These calculated values have been blurred a little, so none is exact

Within approximate HSE06, B on C's site next to O on C's site in 4H-SiC (space group P63mc) is found to have an ε(+/0) − Ev of 2.54 eV.

A germanium-on-lanthanum substitution in A-type lanthanum oxide was studied in approximate HSE06, where its ε(+/−) − Ev equals 3.2 eV.

A defect pair of a boron-on-magnesium substitution and a magnesium vacancy defect in MgO (magnesium oxide) was studied in approximate HSE06, where its ε(2+/+) − Ev equals -0.06 eV.

Within approximate HSE06, a defect pair of a hafnium-on-silicon substitution and a sulfur-on-oxygen substitution in low quartz (silica) (remark: some electrons of Hf_Si–S_O(-2) may be the host's own; the host may rearrange around Hf_Si–S_O(-2)) is found to have an ε(0/2−) − Ev of 7.07 eV.

Si on Zr's site next to interstitial H in monoclinic ZrO2 (space group P21/c) was studied in approximate HSE06, where its ε(+/−) − Ev equals 3.92 eV.

C on N's site next to a vacancy of N in wurtzite AlN (space group P63mc) was studied in approximate HSE06, where its ε(0/−) − Ev equals 4.44 eV.

Within approximate HSE06, Al on Zr's site next to La on Zr's site in HfZrO4 (space group Pc) (an ordered alloy) (remark: the host may rearrange around Al_Zr–La_Zr(0)) is found to have an ε(0/2−) − Ev of 1.56 eV.

A defect pair of a carbon-on-silicon substitution and a silicon vacancy defect in beta-silicon nitride (space group P6₃/m, hexagonal) was studied in approximate HSE06 (remark: the host may rearrange around C_Si–v_Si(-1); the host may rearrange around C_Si–v_Si(-2); C_Si–v_Si can rearrange into a lower defect), where its ε(−/2−) − Ev equals 1.84 eV.

A defect pair of an aluminum-on-hafnium substitution and a lanthanum-on-hafnium substitution in m-hafnium oxide was studied in approximate HSE06 (remark: the host may rearrange around Al_Hf–La_Hf(+1); a lower state of Al_Hf–La_Hf(+1) may be missing; the host may rearrange around Al_Hf–La_Hf(0)), where its ε(+/0) − Ev equals -0.19 eV.

Within approximate HSE06, a defect pair of a fluorine-on-oxygen substitution and an aluminum vacancy defect in α-alumina (remark: F_O–v_Al(+3) can rearrange into a lower defect; the host may rearrange around F_O–v_Al(+3); the host may rearrange around F_O–v_Al(+2)) is found to have an ε(3+/2+) − Ev of 0.18 eV.

A defect pair of a substitutional antimony atom and a fluorine interstitial defect in Si (silicon) was studied in approximate HSE06, where its ε(2+/0) − Ev equals -0.31 eV.

Within approximate HSE06, a defect pair of a lithium-on-gallium substitution and a lithium interstitial defect in β-gallium oxide (space group C2/m, monoclinic) (remark: the host may rearrange around Li_Ga–Li_i(+2)) is found to have an ε(2+/+) − Ev of 0.75 eV.